| Compound | Space group | System | Functional | Result |
|---|---|---|---|---|
| RaAlGeH | P3m1 | at 300 K | ML-DFT-r2SCAN | isotopically pure lattice thermal conductivity 7.9 W/(m K) |
| lanthanum oxide La2O3 | Pna2_1 | at 300 K | ML-DFT-r2SCAN | isotopically pure lattice thermal conductivity 1.83 W/(m K) |
| magnesium aluminum chromium oxide MgAlCrO4 | P4_122 | at 300 K | ML-r2SCAN+U | isotopically pure lattice thermal conductivity 42 W/(m K) |
| sodium niobium vanadium selenide Na6NbVSe8 | Fdd2 | - | ML-DFT-r2SCAN | mean lattice thermal conductivity with one isotope of each element at 300 K by the Boltzmann equation in r2SCAN 0.37 W/(m K) |
| Zr(WO4)2 | Pnma | at 300 K | ML-DFT-r2SCAN | isotopically pure lattice thermal conductivity 1.91 W/(m K) |
| ScZnCoO4 | Imma | at 300 K | ML-DFT-r2SCAN | isotopically pure lattice thermal conductivity 24.1 W/(m K) |
| KVO2(IO3)2 | P2_1/c | - | ML-DFT-r2SCAN | mean lattice thermal conductivity with one isotope of each element at 300 K by the Boltzmann equation in r2SCAN 0.97 W/(m K) |
| GeW2O8 | C2/m | - | ML-r2SCAN+rVV10 | mean lattice thermal conductivity with one isotope of each element at 300 K by the Boltzmann equation in r2SCAN 10.0 W/(m K) |